These calculated values have been blurred a little, so none is exact

{"compound": "cubic CaF2", "system": "H interstitial next to one La atom in place of a host Ca atom", "method": "approximate HSE06", "remark": "the host may rearrange around La_Ca–H_i(-1); the host may rearrange around La_Ca–H_i(-2)", "transition level above valence band (-1/-2) [eV]": 9.2}
{"compound": "diamond (C)", "system": "Al_C substitutional defect in the first coordination shell of the Mg-on-C substitution", "method": "approximate HSE06", "binding energy (attraction positive) for Al_C(-1) + Mg_C(0) → Al_C–Mg_C(-1) [eV]": 3.54}
{"compound": "monoclinic ZrO2", "system": "Cl occupying one O site paired with a vacancy on the Zr sublattice at nearest-neighbour distance", "method": "approximate HSE06", "remark": "Cl_O–v_Zr(0) can rearrange into a lower defect; the host may rearrange around Cl_O–v_Zr(0); Cl_O–v_Zr can rearrange into a lower defect; the host may rearrange around v_Zr(0); v_Zr can rearrange into a lower defect", "neutral complex dissociation energy [eV]": 5.45}
{"compound": "alpha-quartz SiO2", "space_group": "P3221", "system": "Sn_Si-Na_i pair", "method": "approximate HSE06", "binding energy of the 0 complex [eV]": 1.89}
{"compound": "diamond cubic Si", "space_group": "Fd-3m", "system": "one Sn atom in place of a host Si atom next to the Cl_i defect", "method": "approximate HSE06", "remark": "Sn_Si–Cl_i(+1) is lower with its parts further apart", "binding energy of the pair in charge state +1 [eV]": -0.46}
{"compound": "β-Si3N4", "system": "Mg at a Si site", "method": "approximate HSE06", "transition level below conduction band (-1/-2) [eV]": 4.27}
{"compound": "4H-SiC", "system": "nearest-neighbor pair of Si replacing a C atom and a Mg_Si substitution", "method": "approximate HSE06", "+3/0 charge-state transition energy above the VBM [eV]": 1.26}
{"compound": "2H-WS2", "space_group": "P63/mmc", "system": "C on S's site next to O on S's site", "method": "approximate HSE06", "remark": "C_S–O_S(0) has its parts in two layers", "pair binding energy (C_S(0) + O_S(0) → C_S–O_S(0)) [eV]": 0.02}
{"compound": "bixbyite In2O3", "system": "vacancy-assisted Sn on In sites (with V_In) in the -2 charge state", "method": "approximate r2SCAN", "migration barrier (in all three dimensions) [eV]": 2.85}
{"compound": "AlAs", "system": "Al-site Zr with an adjacent Al vacancy carrying total charge -2, zinc-blende", "method": "approximate HSE06", "migration barrier (in all three dimensions) [eV]": 1.97}
{"compound": "zinc-blende GaAs", "system": "complex of substitutional silicon on the arsenic sublattice and tellurium in place of one arsenic atom", "method": "approximate HSE06", "neutral-state association energy [eV]": 1.11}
{"compound": "θ-Al2O3", "system": "magnesium at an aluminum site beside substitutional magnesium on the aluminum sublattice", "method": "approximate HSE06", "fixed-charge binding energy for Mg_Al(0) + Mg_Al(+1) → Mg_Al–Mg_Al(+1) [eV]": 0.2}
{"compound": "zircon-type HfSiO4", "system": "Y substituting for Hf in the first coordination shell of Ti at a site normally held by Hf", "method": "approximate HSE06", "equilibrium binding energy at mid-gap [eV]": 0.11}
{"compound": "A-La2O3", "system": "O vacancy next to a vacancy on the O sublattice", "method": "approximate HSE06", "+2/+1 level, VBM-referenced [eV]": 3.95}
{"compound": "GaN", "space_group": "P63mc", "system": "migration of interstitial molybdenum, wurtzite, charge +2, unpaired electrons: 2", "method": "approximate r2SCAN", "migration barrier (within the (0 0 1) plane) [eV]": 1.63}
{"compound": "tetragonal SrTiO3", "system": "nearest-neighbor pair of a vacancy on the O site and Sc substituting for Ti", "method": "approximate HSE06", "remark": "sensitive to the host's soft mode; the perfect host can distort, which the reference lacks", "complex binding energy with E_F at mid-gap [eV]": -0.44}